Formula; Space group; Theory; ωp,min [eV]
NbV₂₄Cr₂Fe₈Rh; Imma; ML-r2SCAN meta-GGA; 2.79
Ce₂Zn₃Ge₆; Cmcm; ML-r2SCAN meta-GGA; 1.20
Y₄Be₃Bi; R-3m; ML-r2SCAN meta-GGA; 2.24
ordered Ba₀.₅Sr₀.₅TiGa₂; Amm2; ML-r2SCAN meta-GGA; 1.21